Estimated by a model fitted to DFT

Compound; System; Method; Remark; Result
4H-SiC; Ti_Si-Ni_i complex; surrogate HSE06; shallow levels aren't counted; transition level above valence band (0/-1) 2.76 eV
bulk hexagonal BN; Re on B's site next to a vacancy of N; ML-HSE06; shallow levels aren't counted; thermodynamic -1/-2 level above the valence band 5.52 eV
m-HfO2; calcium atom occupying a hafnium site next to sodium on the hafnium site; estimated HSE06; -; binding energy (positive if they attract) (Ca_Hf(0) + Na_Hf(-1) → Ca_Hf–Na_Hf(-1)) 1.14 eV
sapphire (Al2O3); nearest-neighbour pair of Be at an interstitial site and the La_Al substitutional defect; estimated HSE06; shallow levels aren't counted; (+3/+2) level measured from the valence band maximum 0.11 eV
hafnon, HfSiO4; C replacing a Hf atom next to Cl in place of one O atom; ML-estimated HSE06; -; equilibrium binding energy at the valence band's top 1.06 eV
zinc-blende InP; one Ta atom in place of a host In atom paired with As substituting for In at nearest-neighbour distance; estimated HSE06; shallow levels aren't counted; ε(+4/+3) referenced to the valence band edge 0.01 eV
zinc-blende GaAs; C_As + V_As complex carrying total charge 0; surrogate r2SCAN; -; kinetic barrier to long-range diffusion 2.59 eV
ZrO2; interstitially diffusing W carrying total charge +1, tetragonal; estimated r2SCAN; -; long-range migration barrier 2.07 eV